Estimated by a model fitted to DFT

When N on O's site next to a vacancy of O in monoclinic HfO2 [P21/c] is calculated with ML-DFT-HSE06, the binding energy Eb for neutral defects (positive = bound) is 2.88 eV.

When the Li–Sr complex (Li_Al–Sr_Al) in wurtzite AlN is calculated with ML-DFT-HSE06, the binding energy Eb for neutral defects (positive = bound) is 1.58 eV.

We ran surrogate DFT-HSE06 on the N–O complex (N_Ga–O_N) in alpha-GaN and found that its binding energy Eb for EF = Ev + Eg/2 (positive = bound) is 1.05 eV.

When a defect pair of interstitial Cu and interstitial vanadium in wurtzite BeO is calculated with surrogate DFT-HSE06, the binding energy Eb for (Cu_i-vanadium_i)^× formed from Cu_i^× + vanadium_i^× (positive = bound) is 2.29 eV.

We ran ML-estimated DFT-HSE06 on the F–H complex (F_S–H_i) in zincblende ZnS [F-43m, No. 216] and found that its binding energy Eb for (F_S-H_i)^× formed from F_S^• + H_i′ (positive = bound) is 1.81 eV.

When the Al–Ca complex (Al_O–Ca_Al) in alpha-Al2O3 [R-3c, No. 167] is calculated with ML-DFT-HSE06, the binding energy Eb for (Al_O-Ca_Al)′′ formed from Al_O′ + Ca_Al′ (positive = bound) is -0.24 eV.

When the Se–W complex (Se_O–W_Si) in ZrSiO4 [I4_1/amd, No. 141] is calculated with surrogate DFT-HSE06, the binding energy Eb for (Se_O-W_Si)^× formed from Se_O^× + W_Si^× (positive = bound) is 0.58 eV.

We ran ML-DFT-HSE06 on the Ge–Co complex (Ge_Zr–Co_i) in m-ZrO2 and found that its binding energy Eb for neutral defects (positive = bound) is 1.01 eV.

We ran ML-DFT-HSE06 on the In–Lu complex (In_Mg–Lu_Mg) in MgO [Fm-3m, No. 225] and found that its binding energy Eb for n-type limit, EF = Ec (positive = bound) is 0.63 eV.

When F on O's site next to Lu on La's site in rhombohedral LaAlO3 [R-3c] is calculated with ML-estimated DFT-HSE06, the binding energy Eb for (F_O-Lu_La)^•• formed from F_O^• + Lu_La^• (positive = bound) is -0.07 eV.

We ran ML-predicted DFT-HSE06 on the P–Be complex (P_Sn–Be_i) in cassiterite (SnO2) and found that its binding energy Eb for neutral defects (positive = bound) is 0.27 eV.

When the Mg–Cl complex (Mg_Ti–Cl_i) in anatase (TiO2) is calculated with ML-estimated DFT-HSE06, the binding energy Eb for (Mg_Ti-Cl_i)′ formed from Mg_Ti′′ + Cl_i^• (positive = bound) is 0.69 eV.

We ran surrogate DFT-HSE06 on the P–Zr complex (P_O–Zr_Sc) in cubic Sc2O3 [Ia-3, No. 206] and found that its binding energy Eb for neutral defects (positive = bound) is 3.23 eV.

We ran estimated DFT-HSE06 on the F–O complex (F_i–O_i) in low quartz (SiO2) and found that its binding energy Eb for (F_i-O_i)^× formed from F_i^× + O_i^× (positive = bound) is 1.91 eV.

When P on Ge's site next to interstitial N in zinc-blende SiGe [F-43m] (an ordered alloy) is calculated with ML-estimated DFT-HSE06, the binding energy Eb for (P_Ge-N_i)^× formed from P_Ge^• + N_i′ (positive = bound) is 0.89 eV.

We ran estimated DFT-HSE06 on the Hf–I complex (Hf_Ca–I_F) in cubic CaF2 and found that its binding energy Eb for (Hf_Ca-I_F)′ formed from Hf_Ca^× + I_F′ (positive = bound) is 1.26 eV.

We ran surrogate DFT-HSE06 on the Li–Te complex (Li_Si–Te_N) in β-Si3N4 and found that its binding energy Eb for neutral defects (positive = bound) is 8.08 eV.

When the Cl–N complex (Cl_O–N_i) in c-In2O3 is calculated with ML-predicted DFT-HSE06, the binding energy Eb for n-type limit, EF = Ec (positive = bound) is 0.53 eV.

We ran surrogate DFT-HSE06 on the B–Ge complex (B_Si–Ge_Si) in sinoite (Si2N2O) and found that its binding energy Eb for (B_Si-Ge_Si)^× formed from B_Si^× + Ge_Si^× (positive = bound) is 0.2 eV.

We ran ML-DFT-HSE06 on Ti on Ga's site next to interstitial K in zinc-blende GaAs [F-43m] and found that its binding energy Eb for (Ti_Ga-K_i)^•• formed from Ti_Ga^• + K_i^• (positive = bound) is -0.2 eV.

We ran surrogate DFT-HSE06 on a vacancy of B next to interstitial vanadium (V, which isn't a vacancy) in h-BN [P63/mmc] and found that its binding energy Eb for (V_B-vanadium_i)^• formed from V_B′ + vanadium_i^•• (positive = bound) is 5.82 eV.

We ran ML-DFT-HSE06 on the Li–Ti complex (Li_Hf–Ti_Zr) in ZrHfO4 [Pc, No. 7] (ordered alloy structure) and found that its binding energy Eb for (Li_Hf-Ti_Zr)^× formed from Li_Hf^× + Ti_Zr^× (positive = bound) is 0.33 eV.

We ran ML-predicted DFT-HSE06 on the Sn–Sr complex (Sn_Si–Sr_Hf) in hafnon (HfSiO4) and found that its binding energy Eb for (Sn_Si-Sr_Hf)^× formed from Sn_Si^× + Sr_Hf^× (positive = bound) is 0.16 eV.

We ran ML-predicted DFT-HSE06 on Hf on Ge's site next to interstitial Fe in α-quartz GeO2 [P3121] and found that its binding energy Eb for n-type limit, EF = Ec (positive = bound) is 0.33 eV.

When the vacancy–Cr complex (V_Si–Cr_i) in Si-I is calculated with ML-estimated DFT-HSE06, the binding energy Eb for (V_Si-Cr_i)′ formed from V_Si′′ + Cr_i^• (positive = bound) is 2.68 eV.

We ran surrogate DFT-HSE06 on the C–K complex (C_Ge–K_i) in Ge-I and found that its binding energy Eb for (C_Ge-K_i)^• formed from C_Ge^× + K_i^• (positive = bound) is -0.05 eV.

When the Te–Zr complex (Te_O–Zr_Ga) in beta-Ga2O3 is calculated with ML-DFT-HSE06, the binding energy Eb for (Te_O-Zr_Ga)^••• formed from Te_O^•• + Zr_Ga^• (positive = bound) is -0.76 eV.

When the Na–Ti complex (Na_Zn–Ti_Ga) in ZnGaInO4 [P2/m, No. 10] (ordered alloy structure) is calculated with ML-DFT-HSE06, the binding energy Eb for (Na_Zn-Ti_Ga)^• formed from Na_Zn^× + Ti_Ga^• (positive = bound) is 0.17 eV.

When the C–N complex (C_O–N_O) in wurtzite ZnO is calculated with ML-predicted DFT-HSE06, the binding energy Eb for neutral defects (positive = bound) is 1.03 eV.

When La on Ga's site next to Sn on Ga's site in zinc-blende GaP [F-43m] is calculated with ML-estimated DFT-HSE06, the binding energy Eb for (La_Ga-Sn_Ga)^• formed from La_Ga^× + Sn_Ga^• (positive = bound) is 0 eV.

We ran ML-predicted DFT-HSE06 on the K–vacancy complex (K_W–V_W) in 2H-WS2 and found that its binding energy Eb for neutral defects (positive = bound) is 3.29 eV.

When the Hf–Ti complex (Hf_B–Ti_B) in c-BAs is calculated with surrogate DFT-HSE06, the binding energy Eb for (Hf_B-Ti_B)^× formed from Hf_B^• + Ti_B^× + e⁻ (positive = bound) is 0.21 eV.